These notes report only estimates from a machine-learned model of what the named methods would give, not calculations or measurements. Some random noise has been added.

With the ML-estimated hybrid DFT (HSE06) functional, the binding energy (positive if they attract) (between neutral defects) for sodium in an interstitial position next to chlorine in an interstitial position in Si-I works out to about 1.5 eV.
For the complex formed by a bismuth-on-silicon substitution and a zinc-on-silicon substitution (BiSi–ZnSi) in zinc blende SiGe (alloy in an ordered configuration), the binding energy (positive if they attract) (between neutral defects) at the ML-estimated hybrid DFT (HSE06) level of theory is 1.2 eV.
We consider the magnesium-fluorine pair (Mg(Ge)–F(i)) in diamond-cubic germanium (Fd-3m), for which the ML-estimated hybrid DFT (HSE06) complex binding energy (positive means attraction) for neutral pair from neutral constituents is 1.4 eV.
Our ML-estimated hybrid DFT (HSE06) estimate of the pair binding energy (neutral pair from neutral constituents, positive = bound) for Nb on Ge's site next to interstitial Mo in diamond-cubic Ge (Fd-3m) is 1.8 eV.
At the ML-estimated hybrid DFT (HSE06) level, the binding energy (positive if they attract) (between neutral defects) for the (Al_Ge + Cl_i) complex in diamond-cubic germanium is 1.2 eV.
Our ML-estimated hybrid DFT (HSE06) estimate of the sequential binding energy (energy with which the preformed neutral cluster holds one further neutral interstitial) for a single W interstitial bound to the dopant-decorated vacancy Bi2V in diamond-cubic Ge (Fd-3m) is about 1.99 eV.
System: the Nb_i defect bound to the vacancy-centred Be3V cluster in Ge; functional: ML-estimated hybrid DFT (HSE06); trapping energy (energy released when the neutral cluster binds one more neutral interstitial): about 1.8 eV.
Within the ML-estimated hybrid DFT (HSE06) approximation, the interstitial binding energy (relative to the existing neutral cluster and a distant neutral interstitial, positive if bound) for one O atom in an interstitial position held at a complex of one vacancy and four N on adjoining lattice sites in Si-I takes the value -1.3 eV.
